Estimates from a network trained on simulations for possibly hypothetical materials (not first-principles results)

We ran ML-r2SCAN+rVV10 on the zinc orthostannate (010) (Imma) [spinel (110)]/tin selenide (100) (Pnma) interface, fit 2 and found that its shortest distance across is 2.08 Å.